Estimates for ideal, clean interfaces

With estimated r2SCAN+rVV10, we obtain for P-3m1 Sb2Te(0001)/F-43m AlP(111)A (remark: this method failed a lab check: work of separation) a work of interfacial separation of 0.86 J/m^2.
Calculations on P4/mcc TaTe4(100)/P-62m Pt2Ge(10-11) with estimated r2SCAN+rVV10 yield a work of interfacial separation of 1.37 J/m^2.
With estimated r2SCAN+rVV10, we obtain for Au(001) on Sn-terminated Zr2SnC(0001) (remark: this method has passed no lab check, and failed one on pairs that react) a work of separation (WoS) of 2.35 J/m^2.
Calculations on Pm-3m NdHg(111)/R-3m Cs2O(0001) with estimated r2SCAN+rVV10 (remark: this method failed a lab check: work of separation) yield a work of interfacial separation of 0.39 J/m^2.
Calculations on P4/mmm TaRu(110)/Fd-3m YNi2(111) with estimated r2SCAN+rVV10 yield a work of interfacial separation of 3.84 J/m^2.
Calculations on Pm-3m PrCd(111)/Fddd RuGa2(001) with estimated r2SCAN+rVV10 (remark: this method failed a lab check: work of separation) yield a work of interfacial separation of 2.56 J/m^2.
With estimated r2SCAN+rVV10, we obtain for Pnma SrY2O4(001)/Pnma P2O5(100) a work of interfacial separation of 0.69 J/m^2.
Calculations on Pm-3n Nb3Pt(110) on Pnma BaCO3(101) with estimated r2SCAN+rVV10 (remark: this method failed a lab check: work of separation) yield a work of interfacial separation of 1.11 J/m^2.